Estimated by a model fitted to DFT

estimated HSE06 run on zinc-blende InP, N_i defect immediately neighbouring Ga at a site normally held by P finished: complex binding energy with E_F at mid-gap = 1.02 eV